At the ML-DFT (PBEsol) level, hexagonal Gd$_6$Zr$_2$VB$_{21}$ (#191) shows a resistivity at 300 K of 18 μΩ cm. According to ML-PBEsol with spin–orbit coupling, tetragonal La$_2$ScAs$_2$ (#127) has a resistivity at 300 K of 118 μΩ cm. According to ML-r2SCAN meta-GGA, monoclinic Y$_2$As$_{17}$ (#14) has a resistivity at 300 K of 139 μΩ cm. According to ML-r2SCAN meta-GGA, trigonal B$_3$Rh$_{14}$C$_3$ (#143) has a resistivity at 300 K of 62 μΩ cm. At the ML-r2SCAN meta-GGA level, hexagonal Co$_{10}$SbPtW$_3$ (#174) shows a resistivity at 300 K of 82 μΩ cm. According to ML-r2SCAN meta-GGA, ThSi2-type ytterbium disilicide has a resistivity at 300 K of 24 μΩ cm. According to ML-DFT (PBEsol), rhombohedral La$_7$GdIO$_{14}$ (#166) has a resistivity at 300 K of 89 μΩ cm. At the ML-DFT (PBEsol) level, Pa2CCl2 (R-3m) shows a resistivity at 300 K of 113 μΩ cm. According to ML-r2SCAN meta-GGA, monoclinic Ca$_3$Ir$_2$B (#15) has a resistivity at 300 K of 38 μΩ cm. At the ML-PBEsol with spin–orbit coupling level, tetragonal TiGeSb (#129) shows a resistivity at 300 K of 23 μΩ cm. At the ML-r2SCAN meta-GGA level, orthorhombic Mg$_2$PdB$_3$ (#63) shows a resistivity at 300 K of 14 μΩ cm. At the ML-r2SCAN meta-GGA level, trigonal UBGe (#156) shows a resistivity at 300 K of 51 μΩ cm. According to ML-r2SCAN meta-GGA, hexagonal CaC$_6$F (#194) has a resistivity at 300 K of 8 μΩ cm. At the ML-r2SCAN meta-GGA level, orthorhombic Sc$_6$Ru$_5$Ge (#71) shows a resistivity at 300 K of 13 μΩ cm. At the ML-r2SCAN meta-GGA level, Ti24InBi4Pd3 (P2/m) shows a resistivity at 300 K of 175 μΩ cm. According to ML-PBEsol with spin–orbit coupling, monoclinic Ta$_6$Nb$_2$Au (#12) has a resistivity at 300 K of 43 μΩ cm. At the ML-DFT (PBEsol) level, monoclinic Al$_3$In$_7$Fe$_6$Ni$_3$Sn$_3$ (#6) shows a resistivity at 300 K of 66 μΩ cm. According to ML-r2SCAN meta-GGA, trigonal Ir$_2$Si$_3$ (#164) has a resistivity at 300 K of 20 μΩ cm. According to ML-r2SCAN meta-GGA, hexagonal Li$_4$IrCu (#191) has a resistivity at 300 K of 13 μΩ cm. According to ML-r2SCAN meta-GGA, monoclinic Y$_8$As$_4$S$_3$ (#12) has a resistivity at 300 K of 43 μΩ cm. According to ML-r2SCAN meta-GGA, orthorhombic Ba$_2$GeSbSe$_5$ (#36) has a resistivity at 300 K of 97 μΩ cm. According to ML-PBEsol with spin–orbit coupling, tetragonal Ta$_7$NbGa$_8$ (#139) has a resistivity at 300 K of 33 μΩ cm. According to ML-r2SCAN meta-GGA, γ-Ni$_2$Zn$_{11}$ has a resistivity at 300 K of 9 μΩ cm. According to ML-r2SCAN meta-GGA, orthorhombic CaMgPtSn (#36) has a resistivity at 300 K of 23 μΩ cm. According to ML-r2SCAN meta-GGA, orthorhombic Mg$_3$Si$_4$HgRu$_7$ (#35) has a resistivity at 300 K of 29 μΩ cm. According to ML-r2SCAN meta-GGA, monoclinic NiPt$_2$Te$_2$ (#15) has a resistivity at 300 K of 29 μΩ cm. At the ML-r2SCAN meta-GGA level, hexagonal CsPt$_9$CuSiSb$_2$ (#194) shows a resistivity at 300 K of 33 μΩ cm. According to ML-r2SCAN meta-GGA, Ba5Rh3N3 (P-62m) has a resistivity at 300 K of 31 μΩ cm. According to ML-r2SCAN meta-GGA, Sr5In3 (I4/mcm) has a resistivity at 300 K of 105 μΩ cm. At the ML-PBEsol with spin–orbit coupling level, tetragonal Zr$_4$PtGa (#97) shows a resistivity at 300 K of 124 μΩ cm. According to ML-r2SCAN meta-GGA, cubic LaPt$_2$ (#227) has a resistivity at 300 K of 30 μΩ cm. According to ML-DFT (PBEsol), CuCrP (Pnma) has a resistivity at 300 K of 84 μΩ cm.